Output of a DFT surrogate for materials that may not exist (not simulated directly).

When glassy Ge$_{36}$As$_{38}$Te$_{26}$ (at.%) is calculated with ML-r2SCAN+rVV10 (remark: a learned potential made the glass), the Young's modulus is 34 GPa. We ran ML-r2SCAN+rVV10 on glassy (B$_{2}$O$_{3}$)$_{0.493}$(SiO$_{2}$)$_{0.507}$ (remark: a learned potential made the glass) and found that its Young's modulus is 33 GPa. We ran ML-r2SCAN+rVV10 on amorphous Sb54Ag6S40 (remark: a learned potential made the glass) and found that its Young's modulus is 27 GPa. When glassy (ZrO$_{2}$)$_{0.407}$(Ta$_{2}$O$_{5}$)$_{0.198}$(HfO$_{2}$)$_{0.395}$ is calculated with ML-r2SCAN+rVV10 (remark: a learned potential made the glass), the Young's modulus is 125 GPa. We ran ML-r2SCAN+rVV10 on amorphous Pb41In34Zn25 oxide (remark: a learned potential made the glass) and found that its Young's modulus is 51 GPa. We ran ML-r2SCAN on glassy Ni$_{78}$Ta$_{10}$Ti$_{6}$N$_{6}$ (at.%) (remark: a learned potential made the glass; the modulus is about 15% above a fully relaxed glass's) and found that its Young's modulus is 133 GPa. When amorphous B45Ti27Hf22Nb6 oxide is calculated with ML-r2SCAN+rVV10 (remark: a learned potential made the glass), the Young's modulus is 86 GPa. We ran ML-r2SCAN+rVV10 on glassy (TiO$_{2}$)$_{0.52}$(ZrO$_{2}$)$_{0.35}$(Bi$_{2}$O$_{3}$)$_{0.13}$ (remark: a learned potential made the glass) and found that its Young's modulus is 104 GPa. We ran ML-r2SCAN+rVV10 on glassy Ge$_{13}$Sb$_{21}$Te$_{66}$ (at.%) (remark: a learned potential made the glass) and found that its Young's modulus is 21 GPa. When glassy Y$_{51}$Se$_{49}$ (at.%) is calculated with ML-r2SCAN+rVV10 (remark: a learned potential made the glass), the Young's modulus is 63 GPa. When glassy H$_{56}$C$_{44}$ (2.296 g/cc) is calculated with ML-r2SCAN+rVV10 (remark: a learned potential made the glass), the Young's modulus is 302 GPa. We ran ML-r2SCAN+rVV10 on amorphous S81B19 oxynitride with 23% N (remark: a learned potential made the glass) and found that its Young's modulus is 49 GPa. When amorphous Ta47Bi44Ti9 oxide is calculated with ML-r2SCAN+rVV10 (remark: a learned potential made the glass), the Young's modulus is 70 GPa. We ran ML-r2SCAN+rVV10 on glassy Ga$_{19}$P$_{41}$Te$_{24}$S$_{16}$ (at.%) (remark: a learned potential made the glass) and found that its Young's modulus is 34 GPa. When amorphous Sb38As13Si9Se40 is calculated with ML-r2SCAN+rVV10 (remark: a learned potential made the glass), the Young's modulus is 21 GPa. We ran ML-r2SCAN+rVV10 on glassy (HfO$_{2}$)$_{0.551}$(Ta$_{2}$O$_{5}$)$_{0.188}$(B$_{2}$O$_{3}$)$_{0.159}$(Nb$_{2}$O$_{5}$)$_{0.101}$ (remark: a learned potential made the glass) and found that its Young's modulus is 95 GPa. We ran ML-r2SCAN+rVV10 on glassy (SiO$_{2}$)$_{0.53}$(TiO$_{2}$)$_{0.47}$ (remark: a learned potential made the glass) and found that its Young's modulus is 71 GPa. When amorphous Si60In36Ti4 oxide is calculated with ML-r2SCAN+rVV10 (remark: a learned potential made the glass), the Young's modulus is 76 GPa. We ran ML-r2SCAN on glassy Nb$_{24}$Co$_{22}$Zn$_{12}$N$_{42}$ (at.%) (remark: a learned potential made the glass; the modulus is about 15% above a fully relaxed glass's) and found that its Young's modulus is 139 GPa. We ran ML-r2SCAN+rVV10 on glassy (Y$_{2}$O$_{3}$)$_{0.77}$(HfO$_{2}$)$_{0.23}$ (remark: a learned potential made the glass) and found that its Young's modulus is 117 GPa. We ran ML-r2SCAN+rVV10 on amorphous Sb68Al32 oxide (remark: a learned potential made the glass) and found that its Young's modulus is 100 GPa. When glassy Ge$_{26}$Si$_{51}$Te$_{23}$ (at.%) is calculated with ML-r2SCAN+rVV10 (remark: a learned potential made the glass), the Young's modulus is 63 GPa. We ran ML-r2SCAN+rVV10 on glassy Si$_{0.64}$Sc$_{0.36}$O$_{1.01}$N$_{0.54}$ (remark: a learned potential made the glass) and found that its Young's modulus is 128 GPa. We ran ML-r2SCAN+rVV10 on glassy (ZrO$_{2}$)$_{0.68}$(HfO$_{2}$)$_{0.24}$(SiO$_{2}$)$_{0.08}$ (remark: a learned potential made the glass) and found that its Young's modulus is 136 GPa. When glassy Hf$_{24}$Co$_{13}$As$_{45}$Te$_{18}$ (at.%) is calculated with ML-r2SCAN+rVV10 (remark: a learned potential made the glass), the Young's modulus is 57 GPa. We ran ML-r2SCAN+rVV10 on glassy Ga$_{65}$Si$_{3}$Te$_{21}$Se$_{11}$ (at.%) (remark: a learned potential made the glass) and found that its Young's modulus is 56 GPa. When glassy (ZnO)$_{0.568}$(SnO$_{2}$)$_{0.306}$(Ga$_{2}$O$_{3}$)$_{0.093}$(HfO$_{2}$)$_{0.033}$ is calculated with ML-r2SCAN+rVV10 (remark: a learned potential made the glass), the Young's modulus is 112 GPa. We ran ML-r2SCAN on non-crystalline Ca$_{82}$Ti$_{13}$La$_{5}$ (at.%) (remark: a learned potential made the glass; the modulus is about 15% above a fully relaxed glass's) and found that its Young's modulus is 19 GPa. We ran ML-r2SCAN+rVV10 on glassy (HfO$_{2}$)$_{0.71}$(WO$_{3}$)$_{0.29}$ (remark: a learned potential made the glass) and found that its Young's modulus is 95 GPa. When glassy Zr$_{0.49}$Sc$_{0.39}$Si$_{0.12}$O$_{1.62}$N$_{0.12}$ is calculated with ML-r2SCAN+rVV10 (remark: a learned potential made the glass), the Young's modulus is 133 GPa. We ran ML-r2SCAN+rVV10 on glassy Sb$_{14}$Te$_{86}$ (at.%) (remark: a learned potential made the glass) and found that its Young's modulus is 20 GPa. When amorphous Sn65Ta28Al7 oxide is calculated with ML-r2SCAN+rVV10 (remark: a learned potential made the glass), the Young's modulus is 120 GPa.